Surrogate-model predictions

compound	space group	system	functional	result
c-silicon	-	complex of a substitutional aluminum atom and a substitutional gallium atom (Al_{Si}–Ga_{Si})	ML-predicted HSE06	E_b (E_F = E_v + E_g/2, positive if bound) -0.38 eV
hafnium oxide (HfO2)	Pca21, #29	complex of a carbon-for-oxygen substitution and interstitial chromium (C_{O}–Cr_{i})	estimated HSE06	E_b (C_{O}^+ + Cr_{i}^+ → (C_{O}–Cr_{i})^2+, positive if bound) 1.79 eV